compound; symmetry; system; theory; work function [eV]
Ba₂Zn₂Ge₄IrAu; R-3m, no. 166; (0001) face; ML-r²SCAN; 3.22
Mg₂Rh₅SiB₂; P4/mbm, no. 127; (311) face; ML-r²SCAN; 4.45